Estimates from a network trained on simulations for possibly hypothetical materials (not calculations):

Within ML-r²SCAN, dilute-limit Al incorporation in Ga in I-43m is found to have a solution energy E_sol (elemental solute reference) of 0.23 eV.

amorphous Si53Al37Ti10 oxide was studied in ML-r2SCAN+rVV10 (remark: a learned potential made the glass), where its elastic modulus (E) equals 84 GPa.

the Ti(Au) alloy at 800 K was studied in ML-r²SCAN, where its GB segregation free energy equals -0.33 eV.

a-Ge19As30Te11Se40 (at.%) was studied in ML-r2SCAN+D3 (remark: a learned potential made the glass), where its energy of formation equals -0.03 eV per atom.

Within ML-r2SCAN+rVV10 with HSE06 band edges, the P63/mmc BaAgP (10-10)/Fm-3m barium oxide (100) interface is found to have a valence band discontinuity ΔEv (positive if higher in BaAgP) of 2.02 eV.

Within ML-r²SCAN, the (111) Mg3RhPd surface in Cmcm is found to have a WF of 3.70 eV.

Within ML-r2SCAN+U, NbCu3Mo2O12 in P3 is found to have a mh of 9.7 m_e.

Within ML-r2SCAN+rVV10, C14H10I2N2 in P21/c is found to have a conduction-band effective mass of 4.3 m_e.